Estimated by a model fitted to DFT

quartz-type GeO2, substitutional Mg on the Ge site and the As_O substitutional defect on neighbouring sites | ML-predicted HSE06 (remark: shallow levels aren't counted) | thermodynamic charge transition level (-2/-3) from the valence band: 5.2 eV
zinc-blende ZnS, complex of substitutional Ge on the Zn site and N substituting for S at nearest-neighbour separation | ML-predicted HSE06 (remark: shallow levels aren't counted) | +1/-1 ionization level above the VBM: 2.3 eV
germanium, nearest-neighbour pair of interstitial Na and F at an interstitial site | ML-predicted HSE06 | binding energy (positive if they attract) (between neutral defects): 1.28 eV
zinc-blende InP, lanthanum replacing an indium atom beside cadmium in place of one indium atom | estimated HSE06 | binding energy for all-neutral constituents: 0.14 eV
InGaZnO₄ in P2/m, W dopant on a Ga site neighboring a vanadium interstitial defect, chemically ordered alloy | ML-estimated HSE06 hybrid DFT | binding energy (positive if they attract) (W_Ga(+2) + vanadium_i(+1) → W_Ga–vanadium_i(+3)): -0.2 eV
diamond cubic Si in Fd-3m, Ag on Si's site next to As on Si's site | ML-estimated HSE06 | complex binding energy with E_F at mid-gap: 0.84 eV
HfZrO4 in Pc, beryllium atom occupying a hafnium site paired with strontium substituting for zirconium, an ordered alloy | estimated HSE06 (remark: shallow levels aren't counted) | -1/-2 thermodynamic level (from VBM): 1.48 eV
4H-SiC, V_Si defect in the first coordination shell of the Fe interstitial | ML-estimated HSE06 (remark: shallow levels aren't counted) | ε(+1/0) measured down from the conduction band edge: 2.26 eV
θ-Al2O3 in C2/m, Mo on Al's site next to Se on O's site | ML-estimated HSE06 (remark: shallow levels aren't counted) | ε(-1/-2) − E_V: 6.35 eV
polar orthorhombic HfO2, complex of Mg on the Hf sublattice and a single Lu atom replacing Hf at nearest-neighbour separation | surrogate HSE06 | charge-conserving binding energy for Lu_Hf(0) + Mg_Hf(+1) → Lu_Hf–Mg_Hf(+1): 0.91 eV
A-La2O3, C on the La sublattice paired with an interstitial Na atom at nearest-neighbour distance | ML-HSE06 (remark: shallow levels aren't counted) | ε(+3/+2) referenced to the valence band edge: 0.55 eV
rhombohedral LaAlO3, complex of carbon at an oxygen site and sulfur substituting for oxygen | estimated HSE06 (remark: shallow levels aren't counted) | 0/-1 level, VBM-referenced: 3.5 eV
wurtzite BeO, Sr at a Be site next to a vacancy on the O site | surrogate HSE06 (remark: shallow levels aren't counted) | ε(-2/-4) − E_V: 9.1 eV
zinc-blende GaSb in F-43m, N_Sb-H_i complex | surrogate HSE06 | binding energy (positive if they attract) (N_Sb(0) + H_i(-1) → N_Sb–H_i(-1)): 1.27 eV
orthorhombic Si2N2O, P atom at an interstitial site [+3] | ML-estimated r2SCAN | migration enthalpy: 1.38 eV
bixbyite Y2O3, gallium on the yttrium site paired with a vacancy on the oxygen site | ML-predicted HSE06 | complex binding energy, Ga_Y(-1) + v_O(0) → Ga_Y–v_O(-1): 1.27 eV